Estimates, from a fitted model

Columns: ML-estimated fundamental gap [eV]; ML-estimated volume per atom [Å³/atom]
Pb0.05Cd0.95I2 is 3.26 36.4
Sb4Se5Br2 is 1.50 28.3
Sr3In4S9 is 2.69 24.9
Zn0.8Sb0.2O is 2.94 13.00
La3S0.4Se0.6Cl3O6 is 4.53 17.68
MoS0.47Se1.53 is 1.66 19.52
Li0.21Zn0.9Ge1.1Ga0.79N3 is 3.13 11.59
Cu3As4Al2O16 is 3.09 12.47
Co0.92Cu0.08SSb is 0.46 17.39
Ca3Nb4CdO14 is 3.72 12.61
CdCu3O4 is 1.28 11.37
Mn4N2Cl2.7Br0.3 is 2.69 17.28
Ga0.98Dy0.02PO4 is 7.01 12.73
LiAg0.4H1.6BrO is 4.40 14.43
NaZn2S2 is 2.93 19.38
Rb3Mo2F1.26O7.74 (P63/mmc) is 4.18 18.36